Machine-learning estimates, not calculations

| crystal | symmetry | system | functional | migration barrier [eV] |
|---|---|---|---|---|
| YOF | R-3m | Br migration by the interstitial mechanism, rhombohedral, charge -1 | ML-estimated DFT-r2SCAN | 1.47 |
| rutile stannic oxide | P4₂/mnm | nitrogen hopping between interstitial positions, 1- charge state | estimated DFT-HSE06 | 1.74 |
| bcc molybdenum | Im3̄m | vacancy-mediated indium diffusion on the molybdenum sublattice | surrogate DFT-r2SCAN | 1.68 |
| YF3 | Pnma | Pt migration by the interstitial mechanism, orthorhombic, charge 0 | estimated DFT-r2SCAN | 1.03 |
| wurtzite zinc(II) oxide | P6₃mc | palladium hopping between interstitial positions, 2+ charge state | ML-predicted DFT-r2SCAN | 0.98 |
| 3C-silicon carbide | F4̄3m | vacancy-mediated fluorine diffusion on the carbon sublattice, 1- charge state | ML-DFT-HSE06 | 4.06 |
| zircon-type hafnium orthosilicate | I4₁/amd | molybdenum hopping between interstitial positions, 3+ charge state | ML-DFT-r2SCAN | 0.99 |
| α-quartz germania | P3₁21 | phosphorus hopping between interstitial positions, 1+ charge state | ML-predicted DFT-r2SCAN | 1.36 |
| bixbyite yttria | Ia3̄ | sulfur hopping between interstitial positions, 2+ charge state | ML-predicted DFT-r2SCAN | 1.66 |
| monoclinic zirconium dioxide | P2₁/c | gold hopping between interstitial positions, 2+ charge state | estimated DFT-HSE06 | 3.12 |
| Al2O3 | R-3c | Cr migration by the interstitial mechanism, corundum, charge +2 | ML-predicted DFT-r2SCAN | 3.77 |
| wurtzite gallium(III) nitride | P6₃mc | silver hopping between interstitial positions, 2+ charge state | ML-predicted DFT-r2SCAN | 0.85 |
| Ge | Fd-3m | Si migration by the interstitial mechanism, diamond-cubic, charge +2 | surrogate DFT-r2SCAN | 1.05 |
| BN | F-43m | Ge migration by the interstitial mechanism, zinc-blende, charge +4 | surrogate DFT-HSE06 | 3.56 |
| ZnSe | F-43m | Sn migration by the vacancy mechanism, zinc-blende, on Zn's site, paired with a vacancy of Zn, charge 0 | estimated DFT-HSE06 | 1.66 |
| zinc-blende gallium antimonide | F4̄3m | ruthenium hopping between interstitial positions, 1+ charge state | ML-estimated DFT-HSE06 | 0.71 |
| TiO2 | P42/mnm | Mn migration by the vacancy mechanism, rutile, on Ti's site, paired with a vacancy of Ti, charge -1 | estimated DFT-r2SCAN | 2.03 |
| bulk 2H-tungsten diselenide | P6₃/mmc | iron hopping between interstitial positions, 1+ charge state | ML-DFT-HSE06 | 0.87 |
| bixbyite indium(III) oxide | Ia3̄ | phosphorus hopping between interstitial positions, 3+ charge state | estimated DFT-HSE06 | 1.67 |
| wurtzite beryllia | P6₃mc | nitrogen hopping between interstitial positions, 1+ charge state | estimated DFT-HSE06 | 2.31 |
| GaP | F-43m | Re migration by the interstitial mechanism, zinc-blende, charge +1 | ML-estimated DFT-HSE06 | 1.27 |
| zinc-blende aluminum arsenide | F4̄3m | silicon hopping between interstitial positions, 1- charge state | estimated DFT-HSE06 | 0.96 |
| fcc rhodium metal | Fm3̄m | vacancy-mediated germanium diffusion on the rhodium sublattice | ML-DFT-r2SCAN | 1.53 |
| Si | Fd-3m | Ru migration by the interstitial mechanism, diamond-cubic, charge +1 | ML-estimated DFT-r2SCAN | 0.85 |